| Compound | Symmetry | Case | Method | Remark | Result |
|---|---|---|---|---|---|
| Ge1 Mg1 Sb2 | I$\bar{4}$2d | W atom occupying a Sb lattice site | ML-HSE06 | further charges may be stable | (0/+) level relative to the valence band maximum 0.16 eV |
| As5 B30 P2 Si5 Zn1 | P2$_1$/c | - | ML-r2SCAN | - | hole effective mass m$_h$* 0.85 m0 |
| single-layer SnS/graphite interface | - | - | ML-r²SCAN+rVV10 | - | unrelaxed interfacial cleavage energy 0.31 J/m^2 |
| Be1 N2 Sn1 | P3m1 | T/K = 300 | ML-r2SCAN | - | k$_L$ (no isotope scattering) 11.6 W/mK |
| Ba1 La2 O6 Ti1 | Pc | - | ML-r2SCAN | - | static dielectric constant 37.0 |
| As14 Cd7 Ge1 P2 | P2$_1$/c | - | ML-r2SCAN | - | conduction-band effective mass 0.176 m0 |
| Y11ThTa3TcO28 | P1 | - | ML-HSE06 | - | estimated electronic band gap 3.43 eV |
| melt-quenched amorphous In-Sn-Al-O (cation ratio In:Sn:Al = 88:7:5) | - | - | ML-r2SCAN | a learned potential made the glass | static relative permittivity ε$_r$ 15.8 |